Machine-learning estimates, not calculations

compound	symmetry	case	method	remark	result
zinc-blende GaP	-	1NN complex of Sr substituting for Ga with the Nb-on-Ga substitution	estimated HSE06	shallow levels aren't counted	E(+1/0) − E_VBM 0.96 eV
cubic diamond (C)	-	nearest-neighbour pair of an interstitial F atom and one F atom in an interstitial position	ML-predicted HSE06	shallow levels aren't counted	-1/-2 thermodynamic level (from VBM) 1.3 eV
B1 MgO	-	Al_Mg-Cd_Mg pair	surrogate HSE06	shallow levels aren't counted	0/-1 level relative to the VBM 6.47 eV
α-Al2O3	-	complex of Na at an Al site and an extra, interstitial O atom	estimated HSE06	shallow levels aren't counted	transition level above valence band (-1/-2) 2.37 eV
4H-SiC	-	Ti at a site normally held by Si immediately neighbouring Sb substituting for C	surrogate HSE06	shallow levels aren't counted	+1/0 thermodynamic level (from VBM) 2.39 eV
monoclinic ZrO2	-	indium atom occupying a zirconium site paired with tungsten in place of one zirconium atom	ML-predicted HSE06	shallow levels aren't counted	E(+1/0) − E_VBM 3.17 eV
wurtzite GaN	-	Ge on Ga's site next to Na on Ga's site	ML-estimated HSE06	shallow levels aren't counted	+1/0 thermodynamic level (from VBM) 0.24 eV
zinc-blende InP	F-43m	nearest-neighbor pair of a Fe_i interstitial and calcium substituting for indium	surrogate HSE06	shallow levels aren't counted	transition level above valence band (+1/0) 0.56 eV